compound	space group	case	functional	formation energy of a pair of neighbouring anti-site defects [eV]
W2OS3	Pm	S and O on each other's sites, charge: 0	ML-r2SCAN+rVV10	0.55
ArLi₄NdDy₃Te₈Se₂	P1̄, triclinic	Dy/Nd site exchange, charge: 0	ML-r2SCAN+rVV10	-0.04
AlVS₄	I4₁/a, tetragonal	Al/V site exchange, charge: 0	ML-r2SCAN	1.01
TlGa₂₅SbAs₂₅	P1, triclinic	As/Tl site exchange, charge: 0	ML-r2SCAN	1.41
MgCdSi₂As₄	I4̄, tetragonal	Cd/Mg site exchange, charge: 0	ML-r2SCAN+rVV10	-0.02
YPt5Al2	I4/mmm	Al and Pt on each other's sites, charge: 0	ML-r2SCAN	2.24
Ag₃Pm₂ErTe₆	C2/m, monoclinic	Er/Pm site exchange, charge: 0	ML-r2SCAN+rVV10	0.00
SrTiO₃	Pnma, orthorhombic	Ti/Sr site exchange, charge: 0	ML-r2SCAN	4.84
Sr₈ZrTi₇O₂₄	Pm, monoclinic	Sr/Zr site exchange, charge: 0	ML-r2SCAN	2.87
Al₂SeS₄	Pnma, orthorhombic	Se/Al site exchange, charge: 0	ML-r2SCAN	2.92
Ti₅PbC₄	P6₃/mmc, hexagonal	Pb/C site exchange, charge: 0	ML-r2SCAN	7.33
MnRuRhTa	F4̄3m, cubic	Rh/Ru site exchange, charge: 0	ML-r2SCAN	-0.13